Machine-learning estimates, not calculations

{"formula": "YSb(100) (Fm-3m) with a Pa(101) (I4/mmm) overlayer", "xc": "ML-estimated r2SCAN+rVV10", "work of separation [J/m²]": 2.01}